Rough figures, taken from calculations and perturbed at random.

As for Cs2SnCl6(111) [Fm-3m]/InSe(0001) [P6_3/mmc], the conduction-band offset (Cs2SnCl6 minus InSe) with approximate r2SCAN+rVV10 with HSE06 band edges comes out at about 0.62 eV.
If you need the valence-band offset (MoSTe minus CdCl2) for a CdCl2/MoSTe van der Waals heterostructure (remark: this method failed a lab check: barrier for holes), approximate r2SCAN+rVV10 with HSE06 band edges gives about 4.13 eV.
The change in electron barrier height (ΔΦB,n) for the Ga-for-Si substitution in layer 1 of a-Ti0.50Si0.50/Si interface sample 10 (site 2, NN: 2 Ti + 2 Si), according to approximate r2SCAN (VASP, relaxed), is about 0.25 eV.
For a system consisting of a Σ19(331) CSL boundary in Ir with P solute in interstitial void 1, the approximate HSE06 (VASP, on a learned potential's structure, coarse mesh) mean segregation energy ΔE_seg per point defect is -2.57 eV.
With approximate r2SCAN (VASP, relaxed, cutoff ev: 500), the change in electron barrier height (ΔΦB,n) for C in a void of the film (site 2, with 1 Ti as neighbours) at a contact of amorphous Ti0.50Si0.50 on Si, sample 4 is 0.26 eV.
In the case of a-HfSiO4 covered by Ir3Pt (remark: a learned potential made the glass), the work of separation W_sep without relaxation from approximate r2SCAN meta-GGA is 0.68 J m⁻².
Estimated valence-band offset (WS2 minus CF) for a CF/WS2 van der Waals heterostructure (remark: this method failed a lab check: barrier for holes) (approximate r2SCAN+rVV10 with HSE06 band edges): 2.78 eV.
Going by approximate HSE06 hybrid DFT, the energy difference ΔE for Si-site substitution in the first Si atomic layer, measured from the main interface site for Sn substituting for Si at the interface between GaP and the Si(001) substrate (1.69×10¹⁴ per cm²) should be about -0.02 eV.
As for Na on Sr's site next to Na on Sr's site in tetragonal SrTiO3 (I4/mcm) (remark: sensitive to the host's soft mode; the perfect host can distort, which the reference lacks; the host may rearrange around Na_Sr–Na_Sr(0)), the metastable (0/-1) level relative to the valence band maximum with approximate HSE06 hybrid DFT comes out at 1.25 eV.
The entry for a Σ5(310) boundary in copper with C occupying interstice 1 and S replacing the tightly packed host atom records the approximate r2SCAN (Ansatz, relaxing) mean segregation energy ΔE_seg per point defect as about -0.5 eV.
As for Al in place of Ga or In at the interface of In0.5Ga0.5P on GaAs(001) (1.56×10¹⁴ per cm²), the energy with respect to the main interfacial site when replacing indium in the first atomic layer of In0.5Ga0.5P with approximate r2SCAN meta-GGA comes out at 0.0 eV.
